Surrogate-model predictions

compound  symmetry  case  theory  remark  result
sapphire (Al₂O₃)  -  phosphorus–potassium defect pair (P(Al)–Kᵢ)  surrogate HSE06  shallow levels aren't counted  (+1/−1) charge transition level below the CBM 2.54 eV
ferroelectric orthorhombic HfO₂  -  titanium–copper defect pair (Ti(Hf)–Cuᵢ)  estimated HSE06  -  binding energy for neutral defects (> 0 is attractive) 2.2 eV
3C-SiC  F4̄3m, no. 216  migration of the Na(Si)–Vac(Si) pair, singly positive  surrogate HSE06  -  migration barrier 5.7 eV
tetragonal ZrO₂  P4₂/nmc, no. 137  interstitial tin (Snᵢ) diffusion, doubly positive  ML-predicted r²SCAN  -  migration barrier 1.75 eV